ML estimates for real and hypothetical materials (not calculations):

| Compound | Method | Remark | Result |
|---|---|---|---|
| amorphous Nb at 3.534 g/cm³ | ML-r2SCAN+rVV10 | a learned potential made the glass | formation energy per atom (E_form) 0.38 eV atom⁻¹ |
| Hf₀.₅₆La₀.₄₄O₀.₈₅₃N₀.₆₁₈ glass | ML-r2SCAN | a learned potential made the glass | low-frequency dielectric constant 24.7 |